Estimates from a network trained on simulations (not first-principles results):

| crystal | space group | system | theory | remark | result |
|---|---|---|---|---|---|
| monoclinic ScAl10H3N12 | Cm, #8 | V_Sc | ML-r²SCAN with HSE06 band edges | further charges may be stable | transition level above valence band (0/-1) 2.04 eV |
| hexagonal C | P6_3/mmc, #194 | bismuth dissolved at low concentration | ML-r²SCAN+rVV10 | - | heat of solution from its element 7.61 eV |
| Sc2ZrAs3 | C2/m | - | ML-r²SCAN | - | estimated band gap 0.00 eV |
| B6P(0001) covered by Ta2N(11-2-1) | - | - | ML-r²SCAN+rVV10 | this method failed a lab check | work of separation 4.23 J/m² |